## KLiSb2F12 [P-1]
ML-DFT (r2SCAN) results
A_U: 0.92

## La3Zn6In2FeGe4Ir4 [I4/mmm]
ML-DFT (r2SCAN) results
A_U: 0.214

## Hg4SiSe6 [Cc]
ML-DFT (r2SCAN) results
A_U: 0.50

## K3NbO2S2 [Fmm2]
ML-DFT (r2SCAN) results
A_U: 0.94

## CaFeAu [Imma]
ML-DFT (r2SCAN) results
A_U: 0.39

## CrNiGe2 [P21]
ML-DFT (r2SCAN) results
A_U: 0.116

## Mg4GaAg4Au2 [P-6m2]
ML-DFT (r2SCAN) results
A_U: 0.63

## Al1 Fe1 In1 V1 [#47]
ML-DFT (r2SCAN) results
A_U: 1.05

## Al18 B2 Fe2 Si10 Zr9 [#143]
ML-DFT (r2SCAN) results
A_U: 0.125

## Fe5 O1 Ti3 [#193]
ML-DFT (r2SCAN) results
A_U: 0.104

## Al1 Fe3 Hf2 [#166]
ML-DFT (r2SCAN) results
A_U: 0.30

## Al2 Cu3 [#166]
ML-DFT (r2SCAN) results
A_U: 7.8

## CsZn4As3 [P4/mmm]
ML-DFT (r2SCAN) results
A_U: 0.71

## Sr2La2Mn4O11 [Cmmm]
ML-r2SCAN+U results
A_U: 0.112

## As2 Ba1 Ga5 [#71]
ML-DFT (r2SCAN) results
A_U: 1.05

## Ag6 Bi1 In1 S6 [#148]
ML-r2SCAN+rVV10 results
A_U: 0.97

## Nb2Si2Cu [Immm]
ML-DFT (r2SCAN) results
A_U: 0.29

## B2 Mg1 Mn4 O10 [#4]
ML-r2SCAN+U results
A_U: 0.40

## Cl1 La3 O8 Si2 [#62]
ML-DFT (r2SCAN) results
A_U: 0.204

## FePdSb6 [Pn-3]
ML-r2SCAN+rVV10 results
A_U: 0.234

## Cu4 La1 Si2 Sr1 [#187]
ML-DFT (r2SCAN) results
A_U: 1.79

## Bi1 Fe2 Lu1 Se2 Te2 [#164]
ML-DFT (r2SCAN) results
A_U: 1.49

## Ca2 Rh1 Sn2 [#12]
ML-DFT (r2SCAN) results
A_U: 0.46

## Ir4 Sn3 V1 [#139]
ML-DFT (r2SCAN) results
A_U: 0.37

## YbInV2 [Cmcm]
ML-DFT (r2SCAN) results
A_U: 0.90

## V1 Y4 Zn3 [#146]
ML-DFT (r2SCAN) results
A_U: 0.38

## Mg1 Pd1 Zn5 [#63]
ML-DFT (r2SCAN) results
A_U: 1.04

## Al5 Sc4 Y1 [#123]
ML-DFT (r2SCAN) results
A_U: 5.7

## Ti2IrSi2 [C2/m]
ML-DFT (r2SCAN) results
A_U: 0.50

## Hf2ScTiAlV2In [I4/mmm]
ML-DFT (r2SCAN) results
A_U: 0.99

## Mg3 Ru1 Si5 W9 [#189]
ML-DFT (r2SCAN) results
A_U: 0.198

## TaBS [R-3m]
ML-r2SCAN+rVV10 results
A_U: 7.1